Machine-learning estimates, not calculations

1. hexagonal Cd(0001) deposited on trigonal AgScSe₂(0001): ML-r2SCAN+rVV10 (remark: this method failed a lab check: work of separation) W_sep 1.19 J m-2
2. Al-terminated V₂AlC(0001) covered by RuAl(110): ML-r2SCAN+rVV10 (remark: this method has passed no lab check, and failed one on pairs that react) W_sep 4.03 J m-2